Machine-learning estimates, not calculations

crystal; symmetry; system; functional; remark; result
ZnO; P63mc; migration of interstitial titanium, wurtzite, charge +1; surrogate HSE06; -; energy barrier for diffusion (excluding formation) 1.11 eV
Hf0.5Zr0.5O2 in hafnia's polar orthorhombic form, with Hf and Zr in alternate (001) planes; -; substitutional Ge on the Hf site and the Ca_Hf substitutional defect side by side; ML-HSE06; -; binding energy of the pair in charge state -4 -0.36 eV
monoclinic HfO2; -; vacancy of O next to interstitial Hf; estimated HSE06; shallow levels aren't counted; transition level above valence band (+1/0) 4.51 eV
wurtzite BeO; -; vacancy-assisted F on O sites (with V_O) carrying total charge +3; ML-r2SCAN; -; migration energy 2.03 eV
α-CaF2; -; interstitial N atom in the first coordination shell of substitutional Na on the Ca site; ML-HSE06; -; complex binding energy, Na_Ca(-1) + N_i(+2) → Na_Ca–N_i(+1) 1.54 eV
hexagonal La2O3; P-3m1; 1NN complex of one Sc atom in place of a host La atom with Na on the La sublattice; ML-estimated HSE06; -; neutral-state association energy 0.52 eV
4H-SiC; P63mc; C on Si's site next to interstitial Cl; estimated HSE06; shallow levels aren't counted; energy of the +1/-1 transition below the conduction band bottom 0.44 eV
monoclinic ZrO2; P2_1/c, No. 14; pair made of Zr-site Mg and a vanadium interstitial; surrogate HSE06; -; binding energy (positive if they attract) (Mg_Zr(-2) + vanadium_i(+2) → Mg_Zr–vanadium_i(0)) 1.63 eV
sapphire (Al2O3); -; Na_Al substitution beside Ca substituting for Al; ML-HSE06; -; defect-pair binding energy for Ca_Al(0) + Na_Al(+1) → Ca_Al–Na_Al(+1) 1.21 eV
rock-salt TiN; -; Sn_N–V_N complex; ML-estimated r2SCAN; -; hopping barrier for long-range diffusion 4.18 eV
SrTiO3; -; As_O + V_O complex in the +1 charge state, tetragonal; ML-predicted r2SCAN; -; migration barrier 1.87 eV
rutile TiO2; -; Si in interstitial configuration with charge 0; ML-estimated HSE06; -; migration barrier 0.9 eV
InGaZnO4; P2/m; Mg on the Zn site paired with Ta substituting for Zn, an ordered alloy; ML-estimated HSE06; shallow levels aren't counted; +2/+1 level below the conduction band minimum 0.25 eV
C; Fd-3m; germanium in place of one carbon atom next to a Cr_i interstitial; estimated HSE06; -; neutral-state association energy 0.86 eV
bixbyite In2O3; Ia-3; Se on O's site next to Ti on In's site; ML-HSE06; shallow levels aren't counted; ε(+5/+3) − E_V 0.53 eV
cubic BN; -; Se replacing a N atom paired with a Sr_B substitution; surrogate HSE06; -; binding energy with the Fermi level at mid-gap 1 eV
Sc2O3; Ia-3; Y migration by the vacancy mechanism, bixbyite, on Sc's site, paired with a vacancy of Sc, charge -3; ML-predicted r2SCAN; -; diffusion barrier 2.75 eV
SiGe; F-43m; Fe in interstitial configuration carrying total charge +2, ordered zinc-blende; surrogate r2SCAN; -; migration enthalpy 0.68 eV
orthorhombic Si2N2O; -; Si vacancy next to one Sn atom in place of a host Si atom; ML-estimated HSE06; -; neutral-state association energy 1.25 eV
Si; -; complex formed by phosphorus on a lattice site and a vanadium interstitial defect; ML-estimated HSE06; -; complex binding energy (P_Si (q = +1) + vanadium_i (q = 0) -> (P_Si–vanadium_i) (q = +1), positive means attraction) 0.19 eV
CdTe; F-43m; mobile interstitial Sb with charge +3, zinc-blende; ML-predicted r2SCAN; -; rate-limiting migration barrier 0.98 eV
wurtzite GaN; P63mc; complex of a single Cu interstitial and the Na_Ga substitutional defect at nearest-neighbour separation; ML-predicted HSE06; -; defect-pair binding energy for Na_Ga(-1) + Cu_i(+1) → Na_Ga–Cu_i(0) 2.29 eV
zinc-blende GaAs; F-43m; 1NN complex of one Ni atom in an interstitial position with the C_As substitutional defect; ML-estimated HSE06; shallow levels aren't counted; transition level for +1/0 relative to the VBM 0.3 eV
wurtzite AlN; -; S_N substitutional defect and an extra Cl atom between lattice sites on neighbouring sites; surrogate HSE06; -; binding energy (positive if they attract) (S_N(+1) + Cl_i(-1) → S_N–Cl_i(0)) 0.84 eV